- Y3C2 (P-3m1): ML-r²SCAN+D4 estimated band gap 0.0 eV
- TiSbO2 (P-3m1): ML-r²SCAN+U estimated band gap 0.0 eV
- Rb2KInSb2 (Ibam): ML-r²SCAN+rVV10 estimated band gap 1.0 eV
- LaAg3Al2 (P6/mmm): ML-DFT (r2SCAN) estimated band gap 0.0 eV
- Sr2Mg4PtGa3 (P-4m2): ML-DFT (r2SCAN) estimated band gap 0.0 eV
- Dy3Y2BiRuO11 (C2/m): ML-DFT (r2SCAN) (remark: 4f levels left out) estimated band gap 0.7 eV
- Fe3CoNi4 (Pmma): ML-DFT (r2SCAN) estimated band gap 0.0 eV
- Tl2CdCoF6 (R-3m): ML-r²SCAN+rVV10 estimated band gap 1.7 eV
- VZn6Re2AgRu2 (P1): ML-DFT (r2SCAN) estimated band gap 0.0 eV
- ScPd8Te2 (Immm): ML-DFT (r2SCAN) estimated band gap 0.0 eV
- ZrTiSnC (P63mc): ML-DFT (r2SCAN) estimated band gap 0.0 eV
- K3Pd4Tl4 (I-43m): ML-DFT (r2SCAN) estimated band gap 0.0 eV
- NaNp(SO4)2 (P-1): ML-DFT (r2SCAN) estimated band gap 1.8 eV
- MnBr3F4 (P-1): ML-r²SCAN+rVV10 estimated band gap 0.0 eV
- ordered CuFe5Te0.25S7.75 (P1): ML-r²SCAN+rVV10 estimated band gap 0.3 eV
- SrAl2HfO6 (R-3m): ML-DFT (r2SCAN) estimated band gap 4.2 eV